Output of a DFT surrogate for known or invented materials:

## melt-quenched amorphous Te50Sb26Ge16Si8
ML-r2SCAN+rVV10 results
remark: a learned potential made the glass
energy of formation: 0.05 eV per atom

## Au2 Ba1 F8 in No. 82, (100) surface
ML-r2SCAN results
surface energy σ: 0.23 J m-2